ML-RPBE gives a (100)-oriented surface of YPdAg (Cmcm) an Ead of S using RPBE of -2.30 eV.
ML-r2SCAN and r2SCAN+rVV10 gives RbTaO3 (rubidium tantalate) (Fd-3m) an ε∞ of 4.16.
ML-HSE06 gives Mn2Cr4O9 (C2/c) an estimated VBM–CBM gap of 2.41 eV.
ML-r2SCAN+rVV10 gives the interface between Ni (001) and Ti-terminated Mn5Si3-type Ti5Si3 (0001) (remark: this method failed a lab check) an ideal work of separation (W_sep) of 4.45 J m-2.
ML-r2SCAN+rVV10 with HSE06 band edges predicts that Im-3m Mo(110) on F-43m AlP(111)A (remark: this method failed a lab check) has a Schottky barrier to the conduction band of 0.71 eV.
an ML model of a dielectric-dependent hybrid with spin–orbit coupling predicts that CaHfO3/BiInO3 on Sr0.5Pb0.5SnO3(001) (remark: this method failed a lab check) has a conduction band step from CaHfO3 to BiInO3 of -1.97 eV.
ML-r2SCAN with HSE06 band edges gives Bi replacing P in ordered Ga0.5Al0.5P (R3m) (remark: further charges may be stable) a (0/−) CTL above the VBM of 1.95 eV.
ML-r2SCAN+rVV10 with HSE06 band edges gives P21/m MoTe2(001) on Pnma MoO3(100) (remark: this method failed a lab check) a Schottky barrier to the conduction band of 0.30 eV.
ML-r2SCAN predicts that largely disordered Cu3Ba on amorphous Al2O3 (remark: a learned potential made the glass) has an unrelaxed work of separation of 2.16 J m-2.
ML-r2SCAN gives Au2InTe6 (P-31m) a free-carrier plasma frequency of 5.24 eV.
ML-r2SCAN with HSE06 band edges predicts that Mn replacing Hf in ordered Hf0.875Zr0.125O2 (P-1) (in the growth that favours it most) (remark: further charges may be stable) has a midgap formation energy of 0.93 eV.
an ML model of a learned potential gives amorphous Si-Mg-Sr-O-N (cation ratio Si:Mg:Sr = 50:39:11, N/(N+O) = 0.07) a specific mass of 2.91 g/cm^3.
ML-r2SCAN+rVV10 gives SrBiVO5 (Fdd2) a bulk modulus B0 of 64 GPa.
ML-r2SCAN+rVV10 predicts that KErTe2 (10-11) [R-3m]/Li2Te (110) [Fm-3m], coincidence cell 3 (remark: this method failed a lab check) has a separation work of 0.35 J m-2.
ML-r2SCAN gives V in the Co matrix (T = 400 K) a segregation free energy at grain boundaries (ΔF_seg) of -0.19 eV.
ML-r2SCAN gives CoPtGe (P4/nmm) a formation enthalpy of -0.16 eV per atom.
ML-r2SCAN+rVV10 with HSE06 band edges gives Os (0001) [P63/mmc]/ZnPtF6 (01-12) [R-3] (remark: this method failed a lab check) a Schottky barrier to the conduction band of 1.28 eV.
ML-r2SCAN+rVV10 gives Hf0.45Si0.44Bi0.11O1.14N0.537 glass (remark: a learned potential made the glass) a tensile modulus of 125 GPa.
an ML model of a dielectric-dependent hybrid with spin–orbit coupling gives β-Al0.5Ga1.5O3/β-Al1.5In0.5O3 on β-AlGaO3(−201) (remark: this method failed a lab check) a conduction band step from β-Al0.5Ga1.5O3 to β-Al1.5In0.5O3 of 0.56 eV.
ML-r2SCAN gives a (101)-oriented surface of RhPS4 (Pnma) an ionization potential of 5.89 eV.
ML-r2SCAN+rVV10 with HSE06 band edges predicts that ML MoSSe (S side down)/Au (110) (remark: this method failed a lab check) has a Schottky barrier to the conduction band of 0.38 eV.
ML-HSE06 with spin–orbit coupling gives Zn0.0625Cd0.0625Mg0.875S/In0.1875Al0.0625Ga0.75As0.375P0.625 on GaAs(110) (remark: this method failed a lab check) a valence band step from In0.1875Al0.0625Ga0.75As0.375P0.625 to Zn0.0625Cd0.0625Mg0.875S of -2.16 eV.
ML-r2SCAN+rVV10 with HSE06 band edges gives the interface between Ba (110) and BaO-terminated cubic perovskite-type BaZrO3 (001) a Schottky barrier to the conduction band of 0.25 eV.
ML-r2SCAN gives a (50-1)-oriented surface of Tl2Cd4Xe3F18 (C2) a surface energy per unit area of 0.24 J m-2.